Learned estimates of DFT results for known or invented materials

ML-r²SCAN+rVV10 run on film of Au (001) on orthorhombic perovskite-type LaInO3 (001) (remark: this method failed a lab check) finished: work of separation = 1.08 J/m²